Mg₂Pt₃Zn₂ in R3m by ML-DFT (r2SCAN) => dielectric loss factor ε″ at 633 nm wavelength 18.0